These calculated values have been blurred a little, so none is exact

rhombohedral AlLaO3, chlorine–vacancy pair moving on the oxygen sublattice, 1+ charge state
functional: approximate r2SCAN
remark: The final single points moved r2SCAN's barrier by +0.20 eV, so it depends on the k-points, or on which electronic state a run finds
migration barrier (at least along [1 1 0]): 3.16 eV